# A fitted model's guesses for known or invented materials (not simulated directly)

Task: estimate the ML-r²SCAN+U result for triclinic Cu23PO24 in P-1.
Answer: magnetic energy difference ΔE = E_other − EFM (lowest-energy other order) -36 meV per magnetic atom

Task: estimate the ML-r²SCAN+rVV10 with HSE06 band edges result for Hf at the S position (Hf_S) in orthorhombic InGaS3 in Cmc21 (in the growth regime where the defect forms most readily) (remark: further charges may be stable).
Answer: formation energy at the VBM for charge state -1 6.32 eV

Q: What does ML-r²SCAN with HSE06's shift give for a-Zr–B–O–N (33.6 at.% Zr, 2.5 at.% B, 49.8 at.% O and 14.1 at.% N) (remark: a learned potential made the glass; this method failed a lab check)?
A: The refractive index at 633 nm is 2.355.

Q: What does ML-r2SCAN meta-GGA give for hexagonal BaSr3O4 in P-62c?
A: The maximum longitudinal phonon frequency at the Gamma point is 469 cm-1.

Q: What does ML-r²SCAN+rVV10 and r²SCAN give for tetragonal LiAg6SnBiS13 in P4nc?
A: The polaronic electron mass is 0.64 mₑ.

Task: estimate the ML-r2SCAN meta-GGA result for orthorhombic ScPd3As in Cmcm.
Answer: T_vis of a 10 nm film 27.5 %

Task: estimate the ML-r2SCAN meta-GGA result for RhNb12O8 in P4/mmm.
Answer: net magnetic moment μ 0.001 Bohr magnetons per atom

Task: estimate the ML-r2SCAN meta-GGA result for tetragonal La16Sc3Ta3Ge10Au6 in P4/mmm.
Answer: bandwidth of hyperbolic dispersion 0.000 eV